orthorhombic SnGaMgY [Pmmm] was studied in ML-r2SCAN, where its reflectance at 633 nm equals 64 %.
Within ML-r²SCAN + spin-orbit coupling, triclinic Te₁₀H₈F₅O₄Cr [P1̄] is found to have a conduction band spin splitting parameter αc of 0.000 eV Å.
Within ML-r2SCAN, triclinic Ga₂PtCoO₆ [P1̄] is found to have an energy width of the spin-wave spectrum of 5 meV.
tetragonal AgMn₅As₂ [I4/mcm] was studied in ML-r²SCAN+rVV10, where its lowest bulk plasmon energy equals 17 eV.